# Estimates from a network trained on simulations for possibly hypothetical materials

We ran ML-DFT (r2SCAN) on the Co-W-Ga compound CoW2Ga3 (No. 194) and found that its formation energy is 0.0 eV/atom.
We ran ML-hybrid DFT (HSE06) on Al2 As3 Hg1 In1 Se1 (No. 25) and found that its formation energy is -0.5 eV/atom.